monoclinic Cl12O11N3 (P21) by ML-r²SCAN+rVV10 shifted to the HSE06 gap → Abbe number (νd) 10.0
tetragonal RbTlSeO4 (I-4) by ML-r²SCAN+rVV10 shifted to the HSE06 gap → Abbe number (νd) 31.3